ML-r²SCAN+rVV10 predicts that TiWLaOx glass (Ti:W:La = 67:20:13) (remark: a learned potential made the glass) has a ρ of 5.01 g/cm3.

ML-r²SCAN+rVV10 gives W–Te glass (26 at.% W and 74 at.% Te) (remark: a learned potential made the glass) a ρ of 6.90 g/cm3.

ML-r²SCAN+rVV10 gives amorphous Si56Co44 oxynitride with 8% N (remark: a learned potential made the glass) a ρ of 3.28 g/cm3.

ML-r²SCAN+rVV10 gives AlSiGeBaOx glass (Al:Si:Ge:Ba = 44:38:13:5) (remark: a learned potential made the glass) a ρ of 3.00 g/cm3.

ML-r²SCAN+rVV10 predicts that amorphous Y89Nb6Pb5 oxide (remark: a learned potential made the glass) has a ρ of 5.36 g/cm3.

ML-r²SCAN+rVV10 gives ZrTiYHfOx glass (Zr:Ti:Y:Hf = 67:20:7:6) (remark: a learned potential made the glass) a ρ of 5.48 g/cm3.

ML-r²SCAN+rVV10 gives amorphous Ge21Sb17Se62 (remark: a learned potential made the glass) a ρ of 4.62 g/cm3.

ML-r2SCAN predicts that glassy Fe–Y–W (58 at.% Fe, 35 at.% Y and 7 at.% W) (remark: a learned potential made the glass) has a ρ of 6.60 g/cm3.

ML-r²SCAN+rVV10 predicts that amorphous La84B12Sr4 oxide (remark: a learned potential made the glass) has a ρ of 5.94 g/cm3.

ML-r²SCAN+rVV10 predicts that SiPLaOx glass (Si:P:La = 49:48:3) (remark: a learned potential made the glass) has a ρ of 2.49 g/cm3.

ML-r²SCAN+rVV10 predicts that amorphous Si45Sc34La21 oxide (remark: a learned potential made the glass) has a ρ of 3.86 g/cm3.

ML-r²SCAN+rVV10 predicts that LaSrZrOx glass (La:Sr:Zr = 60:25:15) (remark: a learned potential made the glass) has a ρ of 5.65 g/cm3.

ML-r²SCAN+rVV10 predicts that amorphous Si71Mg18Ca11 oxide (remark: a learned potential made the glass) has a ρ of 2.52 g/cm3.

ML-r²SCAN+rVV10 predicts that HfYMgOx glass (Hf:Y:Mg = 54:33:13) (remark: a learned potential made the glass) has a ρ of 7.50 g/cm3.

ML-r²SCAN+rVV10 gives SiGeBaOx glass (Si:Ge:Ba = 60:33:7) (remark: a learned potential made the glass) a ρ of 3.01 g/cm3.

ML-r²SCAN+rVV10 predicts that amorphous Hf87Si13 oxynitride with 36% N (remark: a learned potential made the glass) has a ρ of 9.13 g/cm3.

ML-r²SCAN+rVV10 predicts that amorphous Bi53Al28Te19 oxide (remark: a learned potential made the glass) has a ρ of 6.81 g/cm3.

ML-r²SCAN+rVV10 predicts that amorphous Al49Na38Ti13 oxide (remark: a learned potential made the glass) has a ρ of 2.76 g/cm3.

ML-r²SCAN+rVV10 gives amorphous Zn48Bi45As7 oxide (remark: a learned potential made the glass) a ρ of 7.25 g/cm3.

ML-r²SCAN+rVV10 predicts that SiPSrOx glass (Si:P:Sr = 67:22:11) (remark: a learned potential made the glass) has a ρ of 2.54 g/cm3.

ML-r²SCAN+rVV10 predicts that amorphous Si70Ti23Sc7 oxide (remark: a learned potential made the glass) has a ρ of 2.55 g/cm3.

ML-r2SCAN predicts that glassy Fe–Co–Hf–Lu (47 at.% Fe, 37 at.% Co, 10 at.% Hf and 6 at.% Lu) (remark: a learned potential made the glass) has a ρ of 9.57 g/cm3.

ML-r²SCAN+rVV10 gives SiCaZnGeOx glass (Si:Ca:Zn:Ge = 46:28:15:11) (remark: a learned potential made the glass) a ρ of 3.18 g/cm3.

ML-r²SCAN+rVV10 predicts that TaGaOx glass (Ta:Ga = 53:47) (remark: a learned potential made the glass) has a ρ of 6.55 g/cm3.